In0.25Ga0.75As0.3125Sb0.6875/GaSb0.9375As0.0625 heterostructure on InP0.5625Sb0.4375(001); ML-HSE06 + spin-orbit coupling (remark: this method failed a lab check); VBO (first layer relative to the second layer) -0.08 eV
monolayer PtSe2 on VN(100); ML-r2SCAN+rVV10 with HSE06 band edges (remark: this method failed a lab check); Schottky barrier height for electrons 0.52 eV
Zr4TaN5 in R-3m; ML-DFT (r2SCAN); bulk modulus 282 GPa
La4GeAs2Se in P2/m, neutral lanthanum vacancy, lanthanum chemical potential at its upper limit; ML-r2SCAN+rVV10; formation energy E_f 5.93 eV
LaCd2Al3 in P6/mmm, (21-31) face; ML-DFT-PBEsol; electron work function 3.92 eV
Cu64O in Amm2, (122) face; ML-RPBE; *OOH adsorption energy ΔE from RPBE 3.42 eV
CoSi2/N-terminated diamond (100) stack; ML-r2SCAN with HSE06 band edges (remark: this method failed a lab check); Schottky barrier height for electrons 3.16 eV
Ba6Ag2Al in Fmmm, (010) surface; ML-RPBE; E_ads(H) from RPBE -0.47 eV
melt-quenched amorphous Ti0.7Ta0.17Si0.07Nb0.06O2.115; ML-r2SCAN+rVV10 (remark: a learned potential made the glass); E 107 GPa
Hf5Zn3In in C2; ML-DFT-PBEsol; intrinsic resistivity at 300 K 88 μΩ-cm
ZrRhAg2Au2 in C2/m; ML-DFT (r2SCAN); bulk modulus 145 GPa
Ti12CuIn3 in P4/mmm; ML-DFT (r2SCAN); E_form -0.13 eV/atom
C2H12MoN6O4 in P21/m; ML-r2SCAN+rVV10; CBM effective mass 10.0 m₀
Pd3PtAs2 in Cmc21; ML-DFT (r2SCAN); shear modulus 35.2 GPa
melt-quenched amorphous As0.33Sb0.17Se0.5; ML-r2SCAN+rVV10 (remark: a learned potential made the glass); density ρ 4.81 g/cm^3
V3Ir/O-terminated diamond (110) stack; ML-r2SCAN with HSE06 band edges (remark: this method failed a lab check); Schottky barrier height for electrons 3.08 eV
Y4Lu2SeO11 in P-6m2, substitutional iron on the yttrium site, growth conditions giving the lowest defect formation energy; ML-r2SCAN with HSE06 band edges (remark: further charges may be stable); defect formation energy at mid-gap 1.57 eV
Y4PdIn in F-43m, migration of the yttrium vacancy, path: the easiest; ML-r2SCAN on a learned potential's paths; migration barrier 0.67 eV
Sr3SeS2 in P42/n; ML-hybrid DFT (HSE06); ε_∞ 4.36
Li5Zr10Ta3Sb2C10O10 in Cm; ML-DFT (r2SCAN); bulk modulus 108 GPa
Pb impurity in Pd at T = 750 K; ML-DFT (r2SCAN); segregation free energy at grain boundaries (ΔF_seg) -0.32 eV
Bi2Se2S in R-3m, Bi and Se on each other's sites, charge: 0; ML-r2SCAN+rVV10; formation energy of a close antisite pair 2.42 eV
ZnSn2O5 in Cmcm, substitutional erbium on the zinc site; ML-r2SCAN with HSE06 band edges (remark: further charges may be stable; 4f levels left out); (0/+1) donor level above the valence band 2.70 eV
P-6m2 LiPd(10-11) on P4/nmm PrSF(001); ML-r2SCAN+rVV10 with HSE06 band edges (remark: this method failed a lab check; 4f levels left out); Schottky barrier height for electrons -0.25 eV